Every entry in this file is a machine-learned estimate of what the listed functional would return, not a calculated or measured result. Some random noise has been added.

For a system consisting of the Sb(0001)/wurtzite-type AlN(11-20) interface with H at a coverage of 0.57 ML (remark: not checked against measurements), the surrogate r2SCAN work of separation (relaxed separated slabs minus the joined interface, per unit area, with the impurity on its preferred side) is 0.4 J/m².
What does surrogate HSE06 give for the total complex binding energy (summed formation energies of the neutral constituents minus that of the neutral cluster) of the dopant-decorated vacancy Be2InV in Ge (Fd-3m)? about 2.2 eV.
What does surrogate HSE06 give for the pair binding strength (energy by which the neutral pair lies below its separate neutral constituents) of substitutional Br on the O site and a single O vacancy on neighbouring sites in ZnO (P63mc)? about 0.2 eV.
Next is the Br_As substitutional defect as a nearest neighbour of the F-on-As substitution in InGaAs2 (P-4m2) (remark: all defects neutral), where surrogate HSE06 puts the pairwise binding energy at about 0.8 eV.
System: one Si atom in place of a host N atom as a nearest neighbour of one Ag atom in place of a host B atom in cubic BN; functional: surrogate HSE06; neutral complex binding energy: 2.75 eV.
The predicted neutral binding energy (referenced to the two isolated neutral defects, positive if pairing is favoured) for O at a site normally held by N paired with Cl substituting for N at nearest-neighbour distance in BN (F-43m), using surrogate HSE06, is 1.8 eV.
System: the first-neighbour pair formed by one Cl atom in place of a host As atom and an extra Ta atom between lattice sites in zinc-blende BAs; functional: surrogate HSE06; defect binding energy (pair and separate parts all uncharged, positive means bound): about 1.8 eV.
[surrogate r2SCAN+rVV10] The interfacial work of separation for Sb(0001) bonded to calcium hexaboride-type YB6(111) with Mg at a dose of 7.8e14 cm^-2 in between (remark: this method has passed no lab check, and failed one on pairs that react) is 0.5 J/m².
